Surrogate-model predictions for materials that may not exist:

ML-r²SCAN gives Al1 Fr1 H4 (#62) a hole mass of 3 m_e.
ML-r2SCAN+rVV10 with HSE06 band edges predicts that the TiSe2–ML SnO interface (remark: this method failed a lab check) has an electron barrier of 3.0 eV.
ML-r2SCAN+rVV10 with HSE06 band edges predicts that I4/mmm WSi2(110) on F-43m ZnTe(110) (remark: this method failed a lab check) has an electron barrier of 1.0 eV.
ML-r2SCAN+rVV10 with HSE06 band edges predicts that a MgI2(0001)/cubic HfO2(110) heterostructure, coincidence cell 2 has a valence offset (film less substrate) of -0.4 eV.